F-terminated diamond(111)–PdTe interface / ML-r2SCAN with HSE06 band edges (remark: this method failed a lab check) / barrier height ΦBn: 1.3 eV
MgZr6N (P-1), neutral Zr vacancy, Zr-rich / ML-r²SCAN / E_form: 2.8 eV
bilayer CoTe / ML-r2SCAN+rVV10 (remark: this method failed a lab check) / reversible work of separation per unit interface area: 0.37 J/m²
tetragonal Ir5GeB2 (001) surface (I4/mcm, No. 140) / ML-r²SCAN / electron work function: 4.9 eV